Neural-network predictions for materials that may not exist:

Sc6As2B3Te in C2/m
functional: ML-r2SCAN
elastic tensor component C66: 64.5 GPa

O₈H₆Cl₂Cu₂N₄ in No. 14
functional: ML-r2SCAN+rVV10
elastic tensor component C66: 13.5 GPa

calcium molybdenum oxide CaMoO₄ in No. 63
functional: ML-r2SCAN
elastic tensor component C66: 18.3 GPa

Sc₁₀Zn₄Ga₅Pd₆ intermetallic in No. 127
functional: ML-r2SCAN
elastic tensor component C66: 52.0 GPa

calcium hafnium boride CaHfB₁₂ in No. 123
functional: ML-r2SCAN
elastic tensor component C66: 70.7 GPa

YPdPt in Cmcm
functional: ML-r2SCAN
elastic tensor component C66: 52.4 GPa

pekovite (SrSi₂B₂O₈)
functional: ML-r2SCAN
elastic tensor component C66: 62.2 GPa

CeCu2Ge2 in I4/mmm
functional: ML-r2SCAN
elastic tensor component C66: 50.8 GPa

silver copper zinc oxide Ag₉Cu₂Zn₄O₁₄ in No. 12
functional: ML-r2SCAN
elastic tensor component C66: 31.3 GPa

Zr₄GaSn intermetallic in No. 124
functional: ML-r2SCAN
elastic tensor component C66: 65.5 GPa

Al12Ag4Te7As8O in Pnma
functional: ML-r2SCAN
elastic tensor component C66: 25.4 GPa

LiZnGaSe3 in Cm
functional: ML-r2SCAN+rVV10 and r2SCAN
elastic tensor component C66: 16.0 GPa